Machine-learning estimates, not calculations

4H-SiC, nearest-neighbour configuration of Ti on the Si sublattice and substitutional Cl on the C site | estimated HSE06 | energy gain upon Cl_C(+2) + Ti_Si(0) → Cl_C–Ti_Si(+2): 1.46 eV
beta-Ga2O3, 1NN complex of an extra C atom between lattice sites with an extra Na atom between lattice sites | ML-HSE06 (remark: shallow levels aren't counted) | +3/+2 level, VBM-referenced: 2.02 eV
fcc Ag, Cr_Ag + V_Ag complex | ML-estimated r2SCAN | migration barrier: 0.7 eV
YF3 (space group Pnma), Co on interstitial sites carrying total charge +2, orthorhombic | ML-predicted r2SCAN | migration barrier: 1.74 eV
anatase TiO2, mobile interstitial Mo carrying total charge +2 | ML-estimated r2SCAN | migration barrier: 1.46 eV
2H-MoS2 (space group P63/mmc), Mn_Mo-F_i pair | ML-predicted HSE06 | neutral binding energy: 0.89 eV
WS2 (space group P63/mmc), interstitial Be atoms, q = +2, bulk 2H | ML-estimated HSE06 | migration enthalpy: 0.61 eV
HfO2 (space group Pca21), one O atom in an interstitial position adjacent to one Y atom in place of a host Hf atom | ML-estimated HSE06 | neutral binding energy: 0.74 eV
Sc2O3, Ge on interstitial sites [+2], bixbyite | surrogate r2SCAN | long-range migration barrier: 1.6 eV
wurtzite AlN (space group P63mc), Sn on Al's site next to interstitial Mn | estimated HSE06 (remark: shallow levels aren't counted) | ε(+3/+2) − E_V: 1.34 eV
bixbyite In2O3, nearest-neighbor pair of a Te_O substitution and Ca replacing an In atom | ML-predicted HSE06 | neutral complex dissociation energy: 1.36 eV
θ-Al2O3, Fe on Al's site next to interstitial Na | ML-estimated HSE06 (remark: shallow levels aren't counted) | transition level above valence band (+2/+1): 0.23 eV
Hf0.5Zr0.5O2 in hafnia's polar orthorhombic form, with Hf and Zr in alternate (001) planes, nearest-neighbor pair of W in place of one Zr atom and Be replacing a Hf atom | ML-HSE06 | equilibrium binding energy at the conduction band's bottom: -0.66 eV
c-Si, interstitial Cr as a nearest neighbour of an extra Cl atom between lattice sites | ML-estimated HSE06 | fixed-charge binding energy for Cl_i(0) + Cr_i(+1) → Cl_i–Cr_i(+1): 0.93 eV
monoclinic ZrO2, In on Zr's site next to W on Zr's site | ML-HSE06 (remark: shallow levels aren't counted) | 0/-1 transition level relative to the CBM (downward): 1.47 eV
rhombohedral LaAlO3 (space group R-3c), single Si atom replacing Al and substitutional Nb on the Al site side by side | surrogate HSE06 | pair binding energy at total charge +1: 0.14 eV
zinc-blende InP (space group F-43m), Mo on In's site next to interstitial vanadium (V, which isn't a vacancy) | ML-estimated HSE06 (remark: shallow levels aren't counted) | (0/+) defect level above the top of the valence band: 0.97 eV
wurtzite ZnO, Cu_Zn substitution paired with O at a Zn site | surrogate HSE06 | fixed-charge binding energy (q = +1): 0.59 eV
ZnS (space group F-43m), Mo_Zn–V_Zn complex in charge state -1, zinc-blende | surrogate r2SCAN | migration energy: 1.66 eV
orthorhombic Si2N2O (space group Cmc21), copper replacing silicon neighboring vanadium at an interstitial site | ML-estimated hybrid DFT (HSE06) | binding energy Eb for Cu_Si (q = 0) + vanadium_i (q = +2) → (Cu_Si–vanadium_i) (q = +2) (> 0 is attractive): 3.12 eV
zinc-blende GaAs (space group F-43m), Mo substituting for Ga next to a vacant As site | ML-HSE06 | pair binding energy at total charge +2: 0.54 eV
α-quartz SiO2, Zr on the Si sublattice immediately neighbouring K substituting for Si | ML-HSE06 | binding energy (positive if they attract) (K_Si(-2) + Zr_Si(0) → K_Si–Zr_Si(-2)): 0.58 eV
GeO2 (space group P42/mnm), interstitial Be in the +2 charge state, rutile | surrogate HSE06 | activation energy for migration: 0.64 eV
Ge (space group Fd-3m), Co migration by the interstitial mechanism, diamond-cubic, charge +2 | ML-HSE06 | migration barrier: 0.45 eV